Surrogate-model predictions

LuRh2(100)/Cu3Au(110) | estimated r²SCAN+rVV10 | work of separation per unit area 3.7 J m⁻²
Li(111)/SrCuAs(0001) | estimated r²SCAN+rVV10 (remark: this method failed a lab check: work of separation) | work of separation per unit area 1.3 J m⁻²
Ta2B(001)/TiN(100) | estimated r²SCAN+rVV10 | work of separation per unit area 3.9 J m⁻²
Cmcm Y3Ge4(001) on Pmc21 AlGaN2(100) [wurtzite (11-20)] | estimated r²SCAN+rVV10 (remark: this method failed a lab check: work of separation) | work of separation per unit area 2 J m⁻²